{"compound": "Cs₃Fe₃(BO₃)₄", "space_group": "P4̄3m, no. 215", "method": "ML-r2SCAN+U+rVV10 shifted to the HSE06 gap", "Abbe no.": 26.8}
{"compound": "GaSN₃", "space_group": "Cc, no. 9", "method": "ML-r2SCAN with independent particles and HSE06's gap", "Abbe no.": 31.8}
{"compound": "GdSbO₄", "space_group": "P2/c, no. 13", "method": "ML-r2SCAN shifted to the HSE06 gap", "Abbe no.": 40.5}
{"compound": "TmSiF₇", "space_group": "P2₁/c, no. 14", "method": "ML-r2SCAN shifted to the HSE06 gap", "Abbe no.": 126}